Sr2CrF6 (P4/mbm) | ML-hybrid DFT (HSE06) | predicted E_gap 4.2 eV
Cr3Ge deposited on BAs(001) | ML-DFT (r2SCAN) | energy per unit interface area 1.8 J/m²